Formula  Space group  Case  Theory  Remark  Result
BaNiSn6  No. 166  -  ML-r²SCAN, quasi-harmonic to first order  -  mean linear thermal expansion at 300 K by r2SCAN 17 10⁻⁶/K
amorphous Co79Mg16In5  -  -  ML-r2SCAN meta-GGA  a learned potential made the glass  density 7.4 g/cm³
Ca4Ga6CuNi4Ir2Pd3  Cmm2  -  ML-DFT (PBEsol)  -  predicted band gap 0.0 eV
CuGaGeSiN4  No. 7  -  ML-r²SCAN+rVV10  without LO-TO splitting  highest zone-center phonon frequency 878 cm-1
Sc3MgN  No. 11  -  ML-DFT (PBEsol)  -  predicted band gap 0.0 eV
Hf0.55Si0.36Al0.09O1.96 glass  -  -  ML-r²SCAN+rVV10  a learned potential made the glass  formation energy -3.4 eV/atom
Ti3Hf2Si3  P63/mcm  (10-12) surface  ML-r2SCAN meta-GGA  -  surface energy 2.2 J/m2
Mg5Zr4Mn3Ga9  No. 6  -  ML-DFT (PBEsol)  -  phonon-limited resistivity at 300 K 95 μΩ cm
Ag2HgHfSeS3  Cc  -  ML-r²SCAN+rVV10  -  shear modulus 12 GPa
junction between PbHfO3 and NaNb0.75Ta0.25O3, strained to KTa0.25Nb0.75O3 (001)  -  -  an ML model of a dielectric-dependent hybrid with spin–orbit coupling  this method failed a lab check  electron barrier from the first layer into the second -0.5 eV
Cu2PbHfO6  No. 38  -  ML-r²SCAN, without spin-orbit coupling, over all directions  -  mean electron effective mass 0.8 m_e
La4NiCl3  No. 166  neutral chlorine vacancy (V_Cl), Cl-rich  ML-r²SCAN+rVV10  -  formation energy 4.0 eV